Wherever a method is named below, the value is a machine-learned estimate of what it would give, not a calculation or measurement. Some random noise has been added.

System: the Te-on-O substitution immediately neighbouring P on the O sublattice in La2O3; functional: ML-estimated HSE06; pair binding energy (neutral charge states, negative if unbound): -0.1 eV.
ML-estimated HSE06 predicts the binding energy (cost of moving the two defects far apart, all species neutral) for a pair of adjacent defects in bixbyite Y2O3 comprising B at an interstitial site and an extra vanadium atom between lattice sites to be 2.4 eV.
At the ML-estimated HSE06 level, the neutral binding energy (referenced to the two isolated neutral defects, positive if pairing is favoured) for a complex of a single P atom replacing O and one Br atom in place of a host O atom at nearest-neighbour separation in monoclinic HfO2 is 3.4 eV.
The short answer is that the ML-estimated HSE06 defect-defect binding energy for the H_F substitutional defect as a nearest neighbour of Hf occupying one Ca site in fluorite CaF2 (remark: all defects neutral) is about 3.9 eV.
ML-estimated HSE06 puts the pair binding energy (energy of the isolated neutral defects minus that of the neutral pair) for the 1NN complex of a single Au interstitial with the C_Ga substitutional defect in zinc-blende GaAs at 1.6 eV.
The ML-estimated HSE06 value of the defect-pair binding energy for the S-on-N substitution and Pd occupying one B site on neighbouring sites in cubic BN (remark: all defects neutral) is 1.5 eV.
Using ML-estimated HSE06, we find that the defect-defect binding energy for Ba at a site normally held by Al immediately neighbouring a single H interstitial in zinc-blende AlAs (remark: all defects neutral) is about 2.86 eV.
The predicted defect-defect binding energy for a pair of adjacent defects in SrTiO3 (I4/mcm) comprising a single Ca atom replacing Sr and the Ca-on-Ti substitution (remark: all defects neutral), using ML-estimated HSE06, is 0.5 eV.
The association energy (energy released on pairing, with all species neutral) obtained with ML-estimated HSE06 for the 1NN complex of substitutional Ca on the Zn site with S at an interstitial site in InGaZnO4 is 0.56 eV.
The ML-estimated HSE06 prediction for the pairwise binding energy of one Ta atom in an interstitial position with interstitial Ag as its nearest neighbour in Hf0.5Zr0.5O2 in hafnia's polar orthorhombic form, with Hf and Zr in alternate (001) planes (remark: all defects neutral) is 0.3 eV.
In this work, the binding energy (energy released when two neutral defects form a neutral pair) for the 1NN complex of substitutional N on the O site with Li at an interstitial site in zircon, ZrSiO4 at the ML-estimated HSE06 level is 4.1 eV.
The ML-estimated HSE06 number for the complex binding energy (sum of the two neutral formation energies minus that of the neutral pair) of the centre in La2O3 (P-3m1) resulting from the capture of one Zr atom in an interstitial position by an empty O lattice site is 0.7 eV.
